Machine-learning estimates, not calculations

According to ML-predicted r2SCAN+rVV10, BaAg₂(011) on a magnesium silicon arsenide (101) substrate (remark: this method failed a lab check: work of separation) has a work of interfacial separation of 1.13 J/m2.
According to ML-predicted r2SCAN+rVV10, the interface between cerium(001) and N-ended ε-TaN-type tantalum nitride (11−21) (remark: this method has passed no lab check, and failed one on pairs that react) has a work of separation (WoS) of 3.52 J/m2.